Approximate values: calculated results with some random noise added.

Note that the approximate HSE association energy (La_{Hf}^{0} + H_{i}^{+} ⇌ (La_{Hf}–H_{i})^{+}, energy cost of separating the pair) for La at the Hf position next to the H interstitial in HfSiO4 (I4_1/amd) is 0.72 eV.
This section concerns Cd at the Ga position next to Sn at the Ga position in wurtzite GaN, whose association energy (Cd_{Ga}^{-} + Sn_{Ga}^{+} ⇌ (Cd_{Ga}–Sn_{Ga})^{0}, energy cost of separating the pair) in approximate HSE is 0.22 eV.
The approximate r²SCAN data give the association energy (C_{O}^{2-} + Si_{Al}^{-} ⇌ (C_{O}–Si_{Al})^{3-}, energy cost of separating the pair) for C at the O position next to Si at the Al position in α-Al2O3 (R-3c) as about 1.1 eV.
Approximate HSE | C at the O position next to Ti at the Hf position in ferroelectric orthorhombic HfO2 | association energy (C_{O}^{2+} + Ti_{Hf}^{0} ⇌ (C_{O}–Ti_{Hf})^{2+}, energy cost of separating the pair) | 1.70 eV
The approximate HSE data give the association energy (Fermi energy at the conduction band edge, energy cost of separating the pair) for F at the O position next to Hf at the Ge position in alpha-quartz GeO2 (remark: F_O–Hf_Ge(-1) has rearranged away from the named sites) as 0.33 eV.
We report the approximate r²SCAN association energy (F_{O}^{-} + H_{i}^{-} ⇌ (F_{O}–H_{i})^{2-}, energy cost of separating the pair) for F at the O position next to the H interstitial in HfSiO4 (I4_1/amd) (remark: the host may rearrange around F_O–H_i(-2); the host may rearrange around F_O(-1)) as -0.58 eV.
Turning to O at the F position next to a F vacancy in cubic CaF2, the approximate HSE association energy (Fermi energy at mid-gap, energy cost of separating the pair) amounts to about 0.85 eV.
